Estimates, from a fitted model

Columns: ML-estimated high-frequency dielectric constant; ML-estimated highest phonon frequency [cm⁻¹]; ML-estimated Debye temperature [K]
Al0.86Ga0.14N: 4.27 797 870
Cu4B9Se9: 7.4 1104 275
Al0.1In0.9N: 6.4 662 407
Ga0.8In0.2CuSe2: 7.8 255 252
NaB0.99Bi0.01C4O8: 2.42 2090 347
Mn4Sb2As3PO17: 3.38 996 360
Sm2NiO4: 4.67 670 389
HfSbCl: 9.4 254 194
RbFe(WO4)2 (space group P-3m1): 3.49 1007 253
Sr2Mg2Fe12O22: 4.83 755 502
Sr2Mg(BrO)2: 3.37 513 298
MnBi0.03Sb1.97Te4: 30.3 167 164
ZnCu3Sn4O12: 4.49 713 496
Ba2Mg2B0.7Ga11.3O22: 3.15 975 434
Pb3MnNb2O9: 6.0 780 326
Y3GaNiTe7: 10.0 236 210
Gd1.9Sm0.1S3: 7.4 333 285
Cr2BeS4: 7.7 499 440
SrGeP2: 8.7 394 289
C0.95N0.05: 6.0 1802 960
Er3Rh5O12: 6.2 672 422
Pb1.83Mg0.4Nb1.6O6.39: 5.7 865 318
K3Tb3B4W6O30: 3.73 1285 343
BeSiP2: 8.5 613 657
Al0.9In0.1N: 4.34 795 820
Sr2CdCl2O2: 3.51 473 295
Ni2GeCdSe4: 12.9 276 222
Ba2LaInS5: 5.4 355 247
Ce4N2O3: 6.9 507 339
RuCo4P12: 20.0 505 656
HgIO3: 4.43 753 177
BiOBr0.2I0.8: 7.3 470 151